ML estimates for known or invented materials (not calculations)

monolayer SnSe2 on PtTe by ML-r2SCAN+rVV10 with HSE06 band edges (remark: this method failed a lab check) => electron barrier 0.17 eV
monolayer Bi2Se3 on Cr(110) by ML-r2SCAN+rVV10 with HSE06 band edges (remark: this method failed a lab check) => electron barrier -0.47 eV
Pb(100)/monolayer MoSe2 by ML-r2SCAN+rVV10 with HSE06 band edges (remark: this method failed a lab check) => electron barrier 0.52 eV
Ir(111)/monolayer Bi2Te3 by ML-r2SCAN+rVV10 with HSE06 band edges (remark: this method failed a lab check) => electron barrier -0.59 eV
NiSi2(110)/monolayer Sb2Te3 by ML-r2SCAN+rVV10 with HSE06 band edges (remark: this method failed a lab check) => electron barrier -0.12 eV
monolayer BiOCl on Zn(0001) by ML-r2SCAN+rVV10 with HSE06 band edges (remark: this method failed a lab check) => electron barrier -0.23 eV
NiTe2/monolayer Bi2Te3 by ML-r2SCAN+rVV10 with HSE06 band edges (remark: this method failed a lab check) => electron barrier -0.44 eV
In(101)/monolayer MoSSe (Se side down) by ML-r2SCAN+rVV10 with HSE06 band edges (remark: this method failed a lab check) => electron barrier 0.55 eV
ZrC(100)/monolayer TiS3 by ML-r2SCAN+rVV10 with HSE06 band edges (remark: this method failed a lab check) => electron barrier 0.17 eV
Ni(111)/monolayer WSi2N4 by ML-r2SCAN+rVV10 with HSE06 band edges (remark: this method failed a lab check) => electron barrier 0.78 eV
Sb(01-12)/monolayer MoSSe (S side down) by ML-r2SCAN+rVV10 with HSE06 band edges (remark: this method failed a lab check) => electron barrier 0.24 eV
monolayer InSe on TaN(100) by ML-r2SCAN+rVV10 with HSE06 band edges (remark: this method failed a lab check) => electron barrier 0.59 eV
Hf(0001)/monolayer WSi2N4 by ML-r2SCAN+rVV10 with HSE06 band edges (remark: this method failed a lab check) => electron barrier 0.80 eV
monolayer antimonene on PdBi2 by ML-r2SCAN+rVV10 with HSE06 band edges (remark: this method failed a lab check) => electron barrier 0.55 eV
1T-TaSe2/monolayer BiOCl by ML-r2SCAN+rVV10 with HSE06 band edges (remark: this method failed a lab check) => electron barrier 0.37 eV
Ta(111)/monolayer PbI2 by ML-r2SCAN+rVV10 with HSE06 band edges (remark: this method failed a lab check) => electron barrier -0.10 eV